Surrogate-model predictions

At the surrogate HSE06 hybrid DFT level, a K-for-Si substitution adjacent to a Mg-for-Hf substitution (KSi–MgHf) in HfO$_4$Si (space group I4$_1$/amd, #141) shows a complex binding energy (isolated defects minus complex) for K$_{Si}^{3-}$ + Mg$_{Hf}^{2-}$ → (K$_{Si}$–Mg$_{Hf}$)$^{5-}$ of -1.39 eV.